Surrogate-model predictions for known or invented materials (not simulated directly)

ML-r2SCAN+rVV10 with HSE06 band edges run on 1L-MoS2 on a TiN(110) electrode (remark: this method failed a lab check) finished: electron barrier = 0.3 eV
ML-r2SCAN+rVV10 run on amorphous Ge28Si8Te32Se32 (remark: a learned potential made the glass) finished: Young's modulus = 19 GPa
ML-r2SCAN with HSE06 band edges run on V5Si3 on AlN(10-10) (remark: this method failed a lab check) finished: electron barrier = 2.5 eV
ML-r2SCAN+rVV10 run on Ge3As2P (C2/m) (remark: without LO-TO splitting) finished: highest zone-center phonon frequency = 360 cm-1
ML-HSE06 + spin-orbit coupling run on interface of In0.375Al0.625As0.6875Sb0.3125 with ZnSe0.3125Te0.6875 grown on InP(001) (remark: this method failed a lab check) finished: electron barrier from the first layer into the second = 0.2 eV
ML-r2SCAN run on interface between Cu3Y and HfSiO4 (remark: a learned potential made the glass) finished: unrelaxed work of separation = 2.1 J/m²
ML-r2SCAN+rVV10 run on BaSc2ZnSi2O9 (P-1) finished: predicted band gap = 4.7 eV
ML-r2SCAN with HSE06 band edges run on Ti2Ga3 contact on AlGaAs2(001) (remark: this method failed a lab check) finished: electron barrier = 0.8 eV
ML-HSE06 + spin-orbit coupling run on interface of Al0.625Ga0.375N with In0.0625Al0.1875Ga0.75N grown on GaN(0001) (remark: this method failed a lab check) finished: electron barrier from the first layer into the second = -0.7 eV
ML-HSE06 run on SrLaGa3O7 (Cmm2), (010) face, from the bulk band edges finished: ionization energy = 7.3 eV
ML-r2SCAN run on amorphous Si48Al38Y14 oxide (remark: a learned potential made the glass) finished: static dielectric constant = 7.0
ML-r2SCAN run on BaMgTe2 (R-3m) finished: shear modulus = 19 GPa
ML-HSE06 run on Ba3WN4 (Pbca), substitutional thulium impurity at the barium site (remark: further charges may be stable; 4f levels left out) finished: transition level above valence band (+1/0) = 2.9 eV
ML-HSE06 run on ordered Ga1.75Al0.25O3 (P-1), substitutional magnesium impurity at the aluminum site (remark: further charges may be stable) finished: transition level above valence band (+1/0) = 0.1 eV
ML-r2SCAN run on Ba3Cu (Cmcm) (remark: without LO-TO splitting) finished: highest zone-center phonon frequency = 121 cm-1
ML-r2SCAN+rVV10 run on amorphous In59Sn26Ag15 oxide (remark: a learned potential made the glass) finished: formation energy = -1.7 eV/atom